Crystal & Symmetry & Case & Method & Remark & Result \\
\hline
SrIrSbO$_6$ & P$\bar{3}$1c, trigonal & - & ML-DFT-r2SCAN & - & electron effective mass 11 m_e \\
Ti$_2$AlN (0001) [P6$_3$/mmc]/TlSbTe$_2$ (10$\bar{1}$4) [R$\bar{3}$m] & - & - & ML-r²SCAN+rVV10 with HSE06 band edges & this method failed a lab check & electron barrier 0.0 eV \\
K4Tl8La4TeS11 & Pm & - & ML-DFT-HSE06 & - & predicted band gap 2.0 eV \\
trinickel tetrasulfide & P$\bar{6}$m2, hexagonal & - & ML-r²SCAN+rVV10 & - & shear modulus 47 GPa \\
BaPt$_2$C$_2$ (001) surface & I4/mmm, tetragonal & - & ML-r²SCAN+rVV10 & - & surface energy 0.9 J/m2 \\
Sr2InGaO5 & Imma & Ga on In's site & ML-r²SCAN with HSE06 band edges & further charges may be stable & transition level above valence band (+1/0) 0.3 eV \\
CuMn$_2$AlO$_6$ & Ibca, orthorhombic & - & ML-r²SCAN+U & without LO-TO splitting & highest zone-center phonon 714 cm-1 \\
Ni$_3$Ga & I4/mmm, tetragonal & - & ML-DFT-r2SCAN & - & bulk modulus 203 GPa \\
Th2Co17 & R-3m & - & ML-DFT-r2SCAN & - & formation energy 0.0 eV/atom \\
junction between In$_x$Ga$_{1-x}$As (x = 0.625) and Cd$_x$Mg$_{1-x}$S (x = 0.875), strained to GaAs (001) & - & - & ML-HSE06+SOC & this method failed a lab check & electron barrier from the first layer into the second 0.1 eV \\
Zr$_4$Ti$_2$Fe$_2$Co$_3$Ni$_6$ & P3m1, trigonal & - & ML-DFT-r2SCAN & - & plasma frequency 2.1 eV \\
P2S7 & P21/c & Ga on S's site & ML-DD-RSH-CAM & further charges may be stable & transition level above valence band (+1/0) 1.7 eV \\